Machine-learning estimates, not calculations

According to surrogate HSE06, the C-Ba pair (C_O–Ba_Zr) in m-zirconia has a binding energy of the complex for Ba_Zr^× + C_O^•••••• ⇌ (Ba_Zr–C_O)^•••••• (> 0 is attractive) of 1.64 eV.
At the estimated HSE06 level, the Ni-H pair (Ni_i–H_i) in polar orthorhombic hafnium oxide (Pca2_1, #29) shows a binding energy of the complex for H_i′ + Ni_i^× ⇌ (H_i–Ni_i)′ (> 0 is attractive) of 0.47 eV.
At the ML-HSE06 level, Te on Si's site next to interstitial Cu in diamond cubic Si (Fd-3m) shows a binding energy of the complex for Te_Si^•• + Cu_i^• ⇌ (Te_Si–Cu_i)^••• (> 0 is attractive) of -0.7 eV.
According to ML-predicted HSE06, Te on Si's site next to Ti on Si's site in 4H-SiC (P63mc) has a binding energy of the complex for Te_Si^• + Ti_Si^× ⇌ (Te_Si–Ti_Si)^• (> 0 is attractive) of 0.42 eV.
According to ML-predicted HSE06, the Li-Ba pair (Li_i–Ba_Ge) in diamond-cubic germanium (Fd-3m, #227) has a binding energy of the complex for Ba_Ge′′ + Li_i^• ⇌ (Ba_Ge–Li_i)′ (> 0 is attractive) of 0.84 eV.
According to ML-predicted HSE06, the Sr-Al pair (Sr_Al–Al_N) in wurtzite aluminum nitride (P6_3mc, #186) has a binding energy of the complex for Al_N^•••• + Sr_Al^× ⇌ (Al_N–Sr_Al)^•••• (> 0 is attractive) of 3.9 eV.
According to surrogate HSE06, the Li-Sn pair (Li_i–Sn_Ga) in wurtzite gallium nitride has a binding energy of the complex for Fermi energy at mid-gap (> 0 is attractive) of -0.45 eV.
At the surrogate HSE06 level, the Si-Be pair (Si_In–Be_In) in cubic indium oxide shows a binding energy of the complex for Fermi energy at mid-gap (> 0 is attractive) of 0.64 eV.
According to ML-estimated HSE06, the Mg-Ga pair (Mg_Si–Ga_O) in alpha-quartz silica has a binding energy of the complex for Ga_O^• + Mg_Si′′ ⇌ (Ga_O–Mg_Si)′ (> 0 is attractive) of 3.55 eV.
According to surrogate HSE06, the Sn-Si pair (Sn_Al–Si_Al) in α-alumina (R-3c, #167) has a binding energy of the complex for neutral pair from neutral constituents (> 0 is attractive) of 2.65 eV.
According to ML-predicted HSE06, Nb on Ga's site next to interstitial Ga in β-Ga2O3 (C2/m) has a binding energy of the complex for Fermi level at the host's own trapped hole's level (> 0 is attractive) of -1.58 eV.